the Pt5Se4(10-2) [P21/c]/Si(100) [Fd-3m] interface was studied in ML-r2SCAN+rVV10 (remark: this method failed a lab check), where its work of separation equals 1.98 J/m².
P63/mmc Sr(0001) on I-42d CuGaSe2(101) was studied in ML-r2SCAN+rVV10 (remark: this method failed a lab check), where its work of separation equals 1.81 J/m².
the Li3TaO4(001) [C2/c]/BaNb2O6(010) [C2221] interface was studied in ML-r2SCAN+rVV10 (remark: this method failed a lab check), where its work of separation equals 1.33 J/m².
Within ML-r2SCAN+rVV10, Cmce Ga(100) on I41/amd ZrSiO4(100) (remark: this method failed a lab check) is found to have a work of separation of 0.63 J/m².
P6/mmm NbAu2(11-20) on Fm-3m Li2Te(111) was studied in ML-r2SCAN+rVV10 (remark: this method failed a lab check), where its work of separation equals 0.96 J/m².
Fm-3m NaCl(110) on I-42m Zr3GeO8(001) was studied in ML-r2SCAN+rVV10 (remark: this method failed a lab check), where its work of separation equals 0.65 J/m².
the MgCl2(0001) [P-3m1]/Cd(0001) [P63/mmc] interface was studied in ML-r2SCAN+rVV10 (remark: this method failed a lab check), where its work of separation equals 0.27 J/m².
Within ML-r2SCAN+rVV10, the TaN(10-10) [P-6m2]/Nb6C5(110) [C2/m] interface (remark: this method failed a lab check) is found to have a work of separation of 2.79 J/m².
the Co2MnGa(110) [Fm-3m]/LaYO3(110) [Pnma] interface was studied in ML-r2SCAN+rVV10 (remark: this method failed a lab check), where its work of separation equals 1.40 J/m².
Within ML-r2SCAN+rVV10, F-43m BeTe(110) on F-43m InP(100), fit 2 (remark: this method failed a lab check) is found to have a work of separation of 0.79 J/m².
Within ML-r2SCAN+rVV10, the Na(100) [Im-3m]/Ru(0001) [P63/mmc] interface (remark: this method failed a lab check) is found to have a work of separation of 1.50 J/m².
the GeSb2Te4(0001) [R-3m]/AlGaAs2(001) [P-4m2] [zincblende (100)] interface was studied in ML-r2SCAN+rVV10 (remark: this method failed a lab check), where its work of separation equals 0.38 J/m².
the Ni3B(010) [Pnma]/Mg(0001) [P63/mmc] interface was studied in ML-r2SCAN+rVV10 (remark: this method failed a lab check), where its work of separation equals 3.51 J/m².
Within ML-r2SCAN+rVV10, the YGa2(0001) [P6/mmm]/AlF3(10-14) [R-3c] interface (remark: this method failed a lab check) is found to have a work of separation of 1.50 J/m².
Within ML-r2SCAN+rVV10, the ZnGeN2(100) [Pna21]/ScN(100) [Fm-3m] interface (remark: this method failed a lab check) is found to have a work of separation of 1.56 J/m².
R-3m KPrO2(0001) on R-3 La4Ti3O12(01-12) was studied in ML-r2SCAN+rVV10 (remark: this method failed a lab check), where its work of separation equals 0.95 J/m².
Within ML-r2SCAN+rVV10, the TiB2(0001) [P6/mmm]/YbIn(110) [Pm-3m] interface (remark: this method failed a lab check) is found to have a work of separation of 3.80 J/m².
Within ML-r2SCAN+rVV10, the TaRu(110) [P4/mmm]/MgSiN2(010) [Pna21] interface (remark: this method failed a lab check) is found to have a work of separation of 2.91 J/m².
Within ML-r2SCAN+rVV10, the LaZn5(0001) [P6/mmm]/ScPO4(110) [I41/amd] interface (remark: this method failed a lab check) is found to have a work of separation of 0.74 J/m².
the Y2C(10-14) [R-3m]/LiNbO2(0001) [P63/mmc] interface was studied in ML-r2SCAN+rVV10 (remark: this method failed a lab check), where its work of separation equals 0.89 J/m².
Within ML-r2SCAN+rVV10, the CuMnAs(100) [P4/nmm]/ThCl4(001) [I41/amd] interface (remark: this method failed a lab check) is found to have a work of separation of 0.52 J/m².
Within ML-r2SCAN+rVV10, Pa-3 MgTe2(110) on Pnma BaCO3(100) (remark: this method failed a lab check) is found to have a work of separation of 0.68 J/m².
Within ML-r2SCAN+rVV10, the Sb2S3(100) [Pnma]/YCuS2(100) [Pnma] interface (remark: this method failed a lab check) is found to have a work of separation of 0.42 J/m².
the YbSi2(10-11) [P6/mmm]/BaCu2S2(100) [Pnma] interface was studied in ML-r2SCAN+rVV10 (remark: this method failed a lab check), where its work of separation equals 1.71 J/m².